| compound | symmetry | theory | K0 [GPa] |
|---|---|---|---|
| Y3O3Se | R-3 | ML-r2SCAN meta-GGA | 112 |
| ScTiCo | No. 129 | ML-r2SCAN meta-GGA | 105 |